Surrogate-model predictions for possibly hypothetical materials

According to ML-r2SCAN, a-Mg0.51Si0.42Ti0.07O1.49 (remark: a learned potential made the glass) has an energy of formation of -2.95 eV atom⁻¹.